Estimated by a model fitted to DFT

compound	symmetry	case	method	remark	result
ordered Hf0.5Zr0.5O2	Pc, no. 7	C-Sr pair (C_O–Sr_Zr), compositionally ordered alloy	ML-predicted HSE06	shallow levels aren't counted	(0/−1) CTL above the VBM 3.44 eV
HfO2	Pca2_1, no. 29	Co diffusing interstitially, polar orthorhombic, charge state +1	ML-r2SCAN	-	migration barrier 1.98 eV
low quartz (SiO2)	-	F-Nb pair (F_O–Nb_Si)	ML-predicted HSE06	-	binding energy of the complex (> 0 is attractive) for F_O^{+1} + Nb_Si^{+1} -> (F_O–Nb_Si)^{+2} -0.48 eV
α-Al2O3	R-3c	Sr on Al's site next to Ti on Al's site	ML-estimated HSE06	-	binding energy of the complex (> 0 is attractive) for Sr_Al^{-1} + Ti_Al^{-1} -> (Sr_Al–Ti_Al)^{-2} -0.31 eV
diamond cubic Si	Fd-3m	Pd on Si's site next to interstitial Co	surrogate HSE06	-	binding energy of the complex (> 0 is attractive) for Pd_Si^{0} + Co_i^{+1} -> (Pd_Si–Co_i)^{+1} 0.6 eV
diamond-cubic Ge	Fd-3m	N on Ge's site next to Ti on Ge's site	ML-estimated HSE06	-	binding energy of the complex (> 0 is attractive) for Fermi energy at the conduction band edge 1.01 eV
bixbyite In2O3	Ia-3, no. 206	F-Fe pair (F_O–Fe_In)	ML-estimated HSE06	shallow levels aren't counted	(+1/0) CTL above the VBM 1.87 eV
rhombohedral perovskite LaAlO3	-	Na-Nb pair (Na_La–Nb_Al)	surrogate HSE06	shallow levels aren't counted	(0/−1) CTL above the VBM 4.09 eV
4H-SiC	P63mc	S on C's site next to interstitial Cr	ML-HSE06	-	binding energy of the complex (> 0 is attractive) for S_C^{+2} + Cr_i^{+1} -> (S_C–Cr_i)^{+3} -1.17 eV
MgO	Fm-3m	Be on Mg's site next to La on Mg's site	surrogate HSE06	shallow levels aren't counted	(+1/0) CTL above the VBM 5.83 eV
beta-Ga2O3	-	Ca-Sb pair (Ca_Ga–Sb_Ga)	ML-HSE06	-	binding energy of the complex (> 0 is attractive) for neutral pair from neutral constituents 3 eV
zincblende InP	F-43m, no. 216	Ta-Na pair (Ta_In–Na_i)	surrogate HSE06	-	binding energy of the complex (> 0 is attractive) for neutral pair from neutral constituents 0.16 eV
rutile GeO2	P4_2/mnm, no. 136	Y-Cl pair (Y_Ge–Cl_i)	ML-estimated HSE06	shallow levels aren't counted	(+1/0) CTL below the CBM 3.06 eV
tetragonal rutile SnO2	-	C-O pair (C_O–O_i)	surrogate HSE06	-	binding energy of the complex (> 0 is attractive) for C_O^{+2} + O_i^{-2} -> (C_O–O_i)^{0} 3.2 eV
hexagonal GaN	-	C-F pair (C_Ga–F_N)	ML-estimated HSE06	-	binding energy of the complex (> 0 is attractive) for neutral pair from neutral constituents 2.12 eV
ZnSe	F-43m	Te migration by the vacancy mechanism, zinc-blende, on Se's site, paired with a vacancy of Se, charge -2	surrogate r2SCAN	-	migration barrier 2.74 eV